Estimated by a model fitted to DFT

4H-SiC [P63mc], La on the C sublattice in the first coordination shell of interstitial H | ML-predicted HSE06 | binding energy (positive if they attract) (Fermi level at mid-gap) 1.71 eV
diamond cubic Si [Fd-3m], Co atom at an interstitial site paired with a Cr interstitial | ML-HSE06 | fixed-charge binding energy (q = 0) 0.58 eV
hexagonal La2O3 [P-3m1], Be_La-V_La pair | estimated HSE06 | binding energy associated with Be_La(0) + v_La(0) → Be_La–v_La(0) 1.01 eV
zinc-blende GaP, nearest-neighbor pair of a H interstitial and In in place of one Ga atom | surrogate HSE06 | charge-conserving binding energy for In_Ga(0) + H_i(-1) → In_Ga–H_i(-1) 0.09 eV
bixbyite Y2O3, nearest-neighbor pair of an extra, interstitial C atom and N at an O site | estimated HSE06 | binding energy (Fermi level at the conduction band's bottom) -0.38 eV
crystalline InGaZnO4, with Ga and Zn ordered in rows, nearest-neighbor pair of Sn on the In site and Be replacing a Ga atom | surrogate HSE06 | energy gain upon Be_Ga(-1) + Sn_In(+1) → Be_Ga–Sn_In(0) 0.32 eV
diamond (C), oxygen at a carbon site paired with a nitrogen interstitial | estimated HSE06 | binding energy associated with O_C(0) + N_i(-1) → O_C–N_i(-1) 3.84 eV
zinc-blende AlAs, B on Al's site next to interstitial Li | ML-HSE06 | binding energy at E_F = the valence band's top -0.03 eV
germanium, complex of sulfur at a germanium site and a chlorine interstitial | ML-estimated HSE06 | binding energy of the pair in charge state 0 1.64 eV
monoclinic ZrO2, Ge on the Zr site paired with In in place of one Zr atom | ML-HSE06 | binding energy (positive if they attract) (between neutral defects) 0.47 eV
sphalerite (ZnS), Li interstitial and O at a site normally held by S side by side | ML-HSE06 | binding energy (positive if they attract) (between neutral defects) 0.47 eV
c-In2O3, Sn_In substitution next to an extra, interstitial Co atom | ML-estimated HSE06 | energy gain upon Sn_In(+1) + Co_i(+2) → Sn_In–Co_i(+3) -0.85 eV
monoclinic HfO2 [P21/c], complex of tungsten on the hafnium site and tungsten in place of one hafnium atom | ML-estimated HSE06 | binding energy for E_F pinned at the host's own trapped hole's level -0.59 eV
zinc-blende BN, nearest-neighbor pair of a H_i interstitial and silver replacing a boron atom | ML-predicted HSE06 | binding energy (positive if they attract) (Ag_B(-1) + H_i(+1) → Ag_B–H_i(0)) 2.49 eV
wurtzite GaN, extra, interstitial H atom beside substitutional Nb on the Ga sublattice | surrogate HSE06 | binding energy of the pair in charge state +1 1.06 eV
β-Ga2O3, first-neighbour pair formed by P on the Ga sublattice and Cl on the O sublattice | ML-HSE06 | binding energy of the +3 complex -1.14 eV